Rough figures, taken from calculations and perturbed at random

With approximate r2SCAN, we obtain for the 0 state of Pt in interstitial configuration in wurtzite AlN a hopping barrier for long-range diffusion (within the (0 0 1) plane) of 1.04 eV.